{"compound": "Th3P4-type Sb₄Th₃", "method": "ML-TASK", "predicted band gap [eV]": 0.48}
{"compound": "AgK₂O₃", "space_group": "C2/m", "method": "ML-r2SCAN", "shear modulus [GPa]": 19.8}
{"compound": "ML GaSe/Nb₂CS₂", "method": "ML-r2SCAN+rVV10 with HSE06 band edges", "remark": "this method failed a lab check", "electron barrier [eV]": 2.23}
{"compound": "F₁₂KLi₂Sc₃", "space_group": "P2₁/c", "method": "ML-r2SCAN", "bulk modulus [GPa]": 56}